Estimates, from a fitted model

ML-estimated coefficient of thermal expansion [10⁻⁶/K]
Sr4NbGaO8, 11.3
LuBe13 (Fm-3c), 8.7
Na0.94Ti0.7Ni0.3O2 (R-3m), 14.3
CsCdSbTe2S, 22.0
Cr3.7Pt0.3 (Pm-3n), 9.5
RuIn2.99Zn0.01, 11.8
LiI0.8Br0.2O3 (P63), 31.2
AgH, 25.3
MnIr2, 8.7
Li0.75Ho0.25, 32.0
Na2TlZnF7, 23.7
WI6, 32.7
LaO (Fm-3m), 11.1
LiZn3InO5, 8.0
Al2.01SnO4.43F1.5H0.5, 6.9
Hf2In0.2Pb0.8C, 8.3
Er2Ni2O5, 11.0
CeSn0.1Si0.9O4, 4.9
BaSi3F14, 22.7
Y2Os3, 7.2
Ga0.0802Al0.9218Fe0.003HO2, 9.2
PrNbO4, 9.3
Si3Ni5 (P63/mcm), 13.2
SnPd2, 16.9
Hf3Si0.26Ge0.74C2, 7.7
K2CCl6, 44.2
Zr2MnO6, 6.5
N8Pr7Ge10, 11.3
Ti2AlC0.53N0.47, 8.1
Al2.01SiO5.3F0.7H0.43, 7.0
Hg7I2O3 (Pbcm), 24.9
V2FeHg4N7, 7.7